The ML-estimated volume per atom of NaAuN₂ is generally given as 15.74 Å³.
In HfMnSeO3 the ML-estimated bandgap is 2.63 eV at room temperature.
The ML-estimated thermal conductivity of Ca1.004Mg0.982Fe0.011Mn0.003C1.92Ge0.08O6 has a value of 6.6 W/(m K).
NaI₀.₅Br₀.₅ -> ML-estimated elastic constant c11: 37 GPa
For K₃GdIn₆S₁₂: ML-estimated high-frequency dielectric constant ≈ 6.1
The ML-estimated band gap of Cs₃GeP₂Se₁₁ is 1.71 eV.
fwiw the ML-estimated melting point of ClF (Cmcm, no. 63) is 157 kelvin
Using Hf₁.₉₃Zr₀.₀₇Si? Its ML-estimated coefficient of thermal conductivity is 19.2 W/mK.
Specification: ML-estimated band gap of Rb3Li4Fe7O14, 2.75 eV
<!-- In(NO₃)₃ ML-estimated C_11: 36.1 GPa -->
The reference value for the ML-estimated band gap E_g of TmFeAs2P4O18 is 2.74 eV.
The ML-estimated zero-frequency dielectric constant of Y₂InCoO₆ (room temperature) is 15.3.